Task: estimate the ML-HSE06 + SOC result for the interface of Si<sub>0.09375</sub>Ge<sub>0.875</sub>Sn<sub>0.03125</sub> with GaAsP (P fraction 0.6875) on Si<sub>0.1875</sub>Ge<sub>0.8125</sub>(001) (remark: this method failed a lab check).
Answer: conduction band step from the first layer to the second layer 0.08 eV

Q: What does ML-HSE06 + SOC give for the interface of InGaAs (In fraction 0.6875) with In<sub>0.6875</sub>Al<sub>0.3125</sub>As<sub>0.75</sub>Sb<sub>0.25</sub> on InP(001) (remark: this method failed a lab check)?
A: The valence band step from the second layer to the first layer is -0.21 eV.

Q: What does an ML model of a dielectric-dependent hybrid + SOC give for the interface of β-Al<sub>0.25</sub>In<sub>0.25</sub>Ga<sub>1.5</sub>O<sub>3</sub> with β-AlGaO<sub>3</sub> on β-Sc<sub>1.5</sub>In<sub>0.25</sub>Ga<sub>0.25</sub>O<sub>3</sub>(010) (remark: this method failed a lab check)?
A: The valence band step from the second layer to the first layer is 0.02 eV.

Q: What does ML-r2SCAN+rVV10 with HSE06 band edges give for cubic CdTe (110) on a trigonal GeO<sub>2</sub> (10-10) substrate?
A: The valence band step from the substrate to the film is 3.05 eV.